{"compound": "Mo contact on GaN (0001)", "method": "ML-r2SCAN with HSE06 band edges", "remark": "this method failed a lab check", "ΦBn [eV]": 0.8}
{"compound": "YB12 on GaAs(001)", "method": "ML-r2SCAN with HSE06 band edges", "remark": "this method failed a lab check", "ΦBn [eV]": 0.5}
{"compound": "W5Si3 contact on 3C-SiC (100)", "method": "ML-r2SCAN with HSE06 band edges", "remark": "this method failed a lab check", "ΦBn [eV]": 0.5}
{"compound": "C49-TiSi2 on H-terminated diamond(110)", "method": "ML-r2SCAN with HSE06 band edges", "remark": "this method failed a lab check", "ΦBn [eV]": 4.9}